ML-r2SCAN predicts that LiNb₅Pb₃Sr (P1, no. 1) has a shear modulus G of 28.4 GPa. ML-r2SCAN+U and PBEsol+U predicts that Te3S5 (P1) has an optical dielectric constant of 9.8.